Properties predicted by machine learning for real and hypothetical materials

compound & space group & case & theory & average lattice thermal conductivity κ$_L$ at 300 K without isotope scattering (Boltzmann transport equation, r2SCAN) [W/m·K] \\
\hline
Mo$_2$O$_3$(AsO$_4$)$_2$ & Cmc2$_1$ & temperature: 300 & ML-DFT-r2SCAN & 2.26 \\